Estimated by a model fitted to DFT

Calculations on orthorhombic Cr₃C₂(001) grown on hexagonal NiSb(0001) with ML-predicted r2SCAN+rVV10 yield a work of separation of 3.9 J/m².
Calculations on tetragonal Zr₃Ge(100) grown on cubic Laves phase HfMo₂(100) with ML-predicted r2SCAN+rVV10 yield a work of separation of 4.4 J/m².
With ML-predicted r2SCAN+rVV10, we obtain for P-3m1 PtSe2(0001) on I-42d CuGaS2(101) (remark: this method failed a lab check: work of separation) a work of separation of 0.3 J/m².
Calculations on body-centered cubic Nb(110) grown on monoclinic Sr₂Ru₃O₁₀(100) with ML-predicted r2SCAN+rVV10 yield a work of separation of 4 J/m².